Surrogate-model predictions

surrogate HSE06 run on monoclinic HfO2, N_O-Re_Hf pair (remark: shallow levels aren't counted) finished: ε(+7/+6) above the valence band maximum = 0.59 eV
estimated HSE06 run on cubic BN, Ga replacing a N atom paired with In in place of one B atom finished: energy released by the reaction Ga_N(0) + In_B(0) → Ga_N–In_B(0) = 0.49 eV
estimated HSE06 run on β-Ga2O3, complex of Nb on the Ga site and S in place of one O atom finished: fixed-charge binding energy for Nb_Ga(+2) + S_O(+2) → Nb_Ga–S_O(+4) = -1.13 eV
surrogate HSE06 run on SnO2 [P42/mnm], Lu on interstitial sites carrying total charge +3, rutile finished: activation energy for migration = 1.56 eV
ML-r2SCAN run on zinc-blende CdTe, mobile interstitial Mo carrying total charge +3 finished: long-range migration barrier = 1.01 eV
ML-predicted HSE06 run on wurtzite GaN, Be_Ga-Sr_Ga pair finished: binding energy at E_F = mid-gap = -0.12 eV
ML-HSE06 run on bixbyite In2O3, 1NN complex of the Be-on-In substitution with N occupying one O site finished: association energy for Be_In(-1) + N_O(0) → Be_In–N_O(-1) = 0.27 eV
ML-HSE06 run on alpha-quartz SiO2 [P3221], complex of Ge occupying one Si site and the As_O substitutional defect at nearest-neighbour separation finished: defect-pair binding energy for As_O(-1) + Ge_Si(0) → As_O–Ge_Si(-1) = 0.92 eV
ML-predicted HSE06 run on bixbyite Sc2O3, vacancy on the Sc sublattice in the first coordination shell of substitutional Na on the Sc site finished: binding energy (positive if they attract) (Na_Sc(0) + v_Sc(0) → Na_Sc–v_Sc(0)) = 1.55 eV
ML-r2SCAN run on CaF2 [Fm-3m], S(F) diffusing via V(F) with charge +2, fluorite-type finished: diffusion barrier = 1.7 eV
ML-predicted HSE06 run on Si2N2O [Cmc21], Hf in place of one Si atom beside Ga in place of one Si atom finished: energy released by the reaction Ga_Si(+1) + Hf_Si(0) → Ga_Si–Hf_Si(+1) = 0.28 eV
ML-predicted HSE06 run on alpha-Al2O3 [R-3c], Li_Al substitutional defect and the C_i defect on neighbouring sites finished: binding energy evaluated at the valence band's top = 1.4 eV
ML-estimated HSE06 run on Hf0.5Zr0.5O2 in hafnia's polar orthorhombic form, with Hf and Zr in alternate (001) planes, As on the Hf sublattice and Al occupying one Hf site on neighbouring sites (remark: shallow levels aren't counted) finished: (-2/-4) level measured from the valence band maximum = 4.88 eV
estimated HSE06 run on C [Fd-3m], B_C-Mn_i pair finished: defect-pair binding energy for B_C(-1) + Mn_i(+2) → B_C–Mn_i(+1) = 2.88 eV
ML-estimated HSE06 run on wurtzite ZnO [P63mc], In on Zn's site next to O on Zn's site finished: binding energy for In_Zn(+1) + O_Zn(-1) → In_Zn–O_Zn(0) = 1.01 eV
ML-predicted HSE06 run on zircon-type ZrSiO4, nitrogen replacing an oxygen atom beside arsenic substituting for zirconium finished: defect-pair binding energy for As_Zr(+1) + N_O(+4) → As_Zr–N_O(+5) = -0.3 eV
surrogate HSE06 run on 2H-WS2, In_W-Sn_W pair finished: association energy for In_W(-1) + Sn_W(0) → In_W–Sn_W(-1) = -0.05 eV
estimated HSE06 run on diamond-cubic Ge, Te_Ge-Cl_i pair finished: equilibrium binding energy at the valence band's top = -0.48 eV
ML-predicted r2SCAN run on SiC, Ru_C bound to a nearest-neighbour C vacancy with charge 0, 3C finished: activation energy for migration = 4.56 eV
surrogate HSE06 run on zinc-blende GaAs, first-neighbour pair formed by a single Be atom replacing Ga and substitutional Sc on the Ga site finished: charge-neutral pair binding energy = 0.03 eV
ML-r2SCAN run on Si [Fd-3m], +3 state of Al_int, diamond-cubic finished: migration barrier = 0.99 eV
surrogate HSE06 run on tetragonal SrTiO3, 1NN complex of one Ca atom in place of a host Ti atom with a single Na atom replacing Sr finished: complex binding energy for total charge -1 = 0.28 eV
estimated HSE06 run on β-Si3N4, In on Si's site next to a vacancy of N (remark: shallow levels aren't counted) finished: thermodynamic -2/-3 level above the valence band = 5.76 eV
surrogate HSE06 run on zinc-blende SiGe [F-43m], La on Si's site next to interstitial F, an ordered alloy finished: energy gain upon La_Si(0) + F_i(+1) → La_Si–F_i(+1) = 0.73 eV